Estimates from a network trained on simulations for real and hypothetical materials (not first-principles results)

Q: What does ML-r2SCAN give for RbAl2F7 [Cmmm]?
A: The high-frequency dielectric constant is 2.0.

Task: estimate the ML-r²SCAN+rVV10 with HSE06 band edges result for cubic Li₂AgSb (100) covered by cubic carbon (100).
Answer: valence band discontinuity ΔE_v (positive if higher in C) -1.7 eV

Q: What does ML-r2SCAN give for an isolated Cu solute atom in fcc titanium?
A: The ΔH_sol (elemental solute reference) is 0.2 eV.

Task: estimate the ML-r2SCAN result for Pt3Bi on amorphous ZrO2 (remark: a learned potential made the glass; this method failed a lab check).
Answer: EWF 4.6 eV